ML-r2SCAN gives NaYCuAg₂F₉ (space group P2₁/c) an electronic dielectric constant of 4.6.

ML-r2SCAN+rVV10 predicts that the (0001) facet of TlTmSe₂ (space group R3̄m) (from the bulk band edges) (remark: 4f levels left out) has an ionization potential (IP) of 3.6 eV.

ML-HSE06 + spin-orbit coupling predicts that In₀.₅₆₂₅Al₀.₀₆₂₅Ga₀.₃₇₅As/In₀.₇₅Al₀.₂₅As₀.₅₆₂₅Sb₀.₄₃₇₅ on InP(001) (remark: this method failed a lab check) has a conduction band offset (In₀.₇₅Al₀.₂₅As₀.₅₆₂₅Sb₀.₄₃₇₅ relative to In₀.₅₆₂₅Al₀.₀₆₂₅Ga₀.₃₇₅As) of 0.4 eV.

ML-r2SCAN+rVV10 gives Ta₂V₆Cu₃AgTe₁₆ (space group Pm) a heat of formation of -0.4 eV/atom.

ML-r2SCAN gives UIrSi₃ (space group I4mm) an estimated band gap E_g of 0.0 eV.

ML-r2SCAN gives CuGaIn₄Se₈ (space group P4̄2m) a B_0 of 35 GPa.

ML-r2SCAN+rVV10 gives BeGe2P2 (space group P2) a CBM effective mass of 0.4 mₑ.

ML-r2SCAN predicts that amorphous Si50Mg46Sc4 oxynitride with 25% N (remark: a learned potential made the glass) has an estimated E_g (with band tails) of 3.4 eV.

ML-r2SCAN+rVV10 predicts that a film of copper (100) on cubic cadmium sulfide (110) (remark: this method failed a lab check) has a W_sep of 1.4 J/m2.

ML-TASK predicts that GaAlGeO₄ (space group Cmmm) has an estimated band gap E_g of 3.1 eV.

ML-HSE06 gives RbAgNpS₃ (space group Cmcm) an estimated band gap E_g of 2.1 eV.

ML-r2SCAN predicts that HfGe (space group I4₁/amd) has a shear modulus μ of 64 GPa.